# Estimates from a network trained on simulations for materials that may not exist (not simulated directly)

crystal & symmetry & functional & reflectance (λ = 550 nm) [%] \\
\hline
Al$_{2}$La$_{3}$Rh$_{4}$ & C2/m, No. 12 & ML-r2SCAN & 52.3 \\
MgZrTa2Zn6Os6 & P4/m & ML-r2SCAN & 52.2 \\
As$_{4}$Pd$_{3}$Sr$_{2}$Zn & P$\bar{4}$m2, No. 115 & ML-r2SCAN & 35.1 \\
AlCa$_{2}$Pt$_{3}$ & R$\bar{3}$m, No. 166 & ML-r2SCAN & 60.0 \\
AuGaSr & P6$_{3}$/mmc, No. 194 & ML-r2SCAN & 61.8 \\
ScPt2Zn4 & P42/mnm & ML-r2SCAN & 57.1 \\
As$_{5}$C$_{7}$Sn$_{2}$Ti$_{12}$V$_{2}$ & P$\bar{6}$m2, No. 187 & ML-r2SCAN & 48.8 \\
CaCu$_{2}$MgZn$_{2}$ & P2$_{1}$, No. 4 & ML-r2SCAN & 75.1 \\
C$_{4}$LuNbTa$_{2}$ & P2/m, No. 10 & ML-r2SCAN & 33.2 \\
HfMo$_{14}$Nb & Cmmm, No. 65 & ML-r2SCAN & 59.9 \\
Au$_{16}$FrGa$_{6}$Sb$_{6}$ & C2/m, No. 12 & ML-r2SCAN & 65.6 \\
Au$_{2}$La$_{8}$Pd & C2/m, No. 12 & ML-r2SCAN & 67.0 \\
Hf$_{2}$RuV$_{3}$ & R$\bar{3}$m, No. 166 & ML-r2SCAN & 63.9 \\
Ag$_{2}$InMgTe$_{4}$ & I$\bar{4}$, No. 82 & ML-r2SCAN+rVV10 & 20.2 \\
Tc$_{3}$TiV$_{2}$ & P4/mmm, No. 123 & ML-r2SCAN & 61.5 \\
AgGeY & P$\bar{6}$2m, No. 189 & ML-r2SCAN & 47.4 \\
ZrMn6Ge6 & Pmmn & ML-r2SCAN & 51.0 \\
Hf$_{4}$Pd$_{3}$ & Immm, No. 71 & ML-r2SCAN & 54.5 \\
Mn2Mo5 & R-3m & ML-r2SCAN & 60.3 \\
PdRh$_{4}$ & P$\bar{1}$, No. 2 & ML-r2SCAN & 81.3 \\
Ag$_{5}$CuRh$_{6}$ & Cmmm, No. 65 & ML-r2SCAN & 65.9 \\
SrHfCoC₂ & I4̄m2, no. 119 & ML-r2SCAN & 38.7 \\
molybdenum monoboride & I4$_{1}$/amd, No. 141 & ML-r2SCAN & 59.4 \\
GeLa$_{6}$S$_{3}$Te$_{2}$ & C2/m, No. 12 & ML-r2SCAN & 25.1 \\
Au$_{3}$Co$_{4}$MgSr$_{2}$ & P$\bar{4}$m2, No. 115 & ML-r2SCAN & 56.4 \\
Ru2NbAl & P4/mmm & ML-r2SCAN & 54.3 \\
AgC$_{2}$N$_{2}$Ta$_{2}$Ti$_{3}$ & R3, No. 146 & ML-r2SCAN & 50.1 \\
Ag$_{4}$Mo$_{3}$Ni$_{4}$ & Immm, No. 71 & ML-r2SCAN & 62.7 \\
AgSbZn$_{3}$ & Cmcm, No. 63 & ML-r2SCAN & 67.3 \\
Y2ThZr2As2Ru4 & P-62m & ML-r2SCAN & 52.9 \\
BiLiN$_{2}$Sr & P4$_{2}$/mmc, No. 131 & ML-r2SCAN & 27.7 \\
ordered CaMg$_{0.5}$Zn$_{2.5}$ & Cmcm, No. 63 & ML-r2SCAN & 72.6 \\